# Approximate values from a learned model for known or invented materials

ML-r2SCAN+rVV10 with HSE06 band edges run on TiTc(100) (Pm-3m) contact on RbHoS2(10-14) (R-3m) (remark: this method failed a lab check; 4f levels left out) finished: electron barrier = 0.56 eV
ML-r2SCAN+rVV10 with HSE06 band edges run on Sb2Te(0001) (P-3m1) contact on SiGe(110) (F-43m), fit 2 (remark: this method failed a lab check) finished: electron barrier = 0.74 eV
ML-r2SCAN+rVV10 with HSE06 band edges run on PtAl(100) (P213) contact on potassium triselenide (100) (Cmc21) (remark: this method failed a lab check) finished: electron barrier = 0.58 eV
ML-r2SCAN+rVV10 with HSE06 band edges run on yttrium disilicide (10-11) (P6/mmm) contact on beryllium sulfide (110) (F-43m) (remark: this method failed a lab check) finished: electron barrier = 1.54 eV
ML-r2SCAN+rVV10 with HSE06 band edges run on Fm-3m Pt(111) on R-3m KLaO2(0001) (remark: this method failed a lab check) finished: electron barrier = 4.38 eV
ML-r2SCAN+rVV10 with HSE06 band edges run on lanthanum monoselenide (100) (Fm-3m) contact on Zr3GeO8(001) (I-42m) (remark: this method failed a lab check) finished: electron barrier = 0.93 eV
ML-r2SCAN+rVV10 with HSE06 band edges run on F-43m NiMnSb(111) on P-4m2 Si3Ge(110) [diamond structure (100)] (remark: this method failed a lab check) finished: electron barrier = 0.45 eV
ML-r2SCAN+rVV10 with HSE06 band edges run on aluminum(100) (Fm-3m) contact on InGaAs2(112) (P-4m2) [zincblende (110)] (remark: this method failed a lab check) finished: electron barrier = -0.03 eV
ML-r2SCAN+rVV10 with HSE06 band edges run on MgPd(100) (Pm-3m) contact on CuRhO2(10-14) (R-3m) (remark: this method failed a lab check) finished: electron barrier = 1.17 eV
ML-r2SCAN+rVV10 with HSE06 band edges run on aluminum(110) (Fm-3m) contact on cesium hexachloroplatinate (110) (Fm-3m) (remark: this method failed a lab check) finished: electron barrier = 0.63 eV
ML-r2SCAN+rVV10 with HSE06 band edges run on NdMg2(100) (Fd-3m) contact on zirconia(100) (P42/nmc), fit 2 (remark: this method failed a lab check; 4f levels left out) finished: electron barrier = 1.00 eV
ML-r2SCAN+rVV10 with HSE06 band edges run on tantalum hemicarbide (10-10) (P-3m1) contact on zinc silicon arsenide (101) (I-42d) (remark: this method failed a lab check) finished: electron barrier = 1.10 eV
ML-r2SCAN+rVV10 with HSE06 band edges run on tungsten mononitride (0001) (P-6m2) contact on aluminum nitride (10-10) (P63mc) (remark: this method failed a lab check) finished: electron barrier = 2.68 eV
ML-r2SCAN+rVV10 with HSE06 band edges run on Fe3Ge(111) (Pm-3m) contact on indium nitride (0001)A (P63mc) (remark: this method failed a lab check) finished: electron barrier = -0.51 eV
ML-r2SCAN+rVV10 with HSE06 band edges run on zirconium disilicide (001) (Cmcm) contact on Ba3Nb2O8(01-12) (R-3m) (remark: this method failed a lab check) finished: electron barrier = 1.87 eV
ML-r2SCAN+rVV10 with HSE06 band edges run on ScRh3(111) (Pm-3m) contact on thorium dioxide (111) (Fm-3m) (remark: this method failed a lab check) finished: electron barrier = 2.40 eV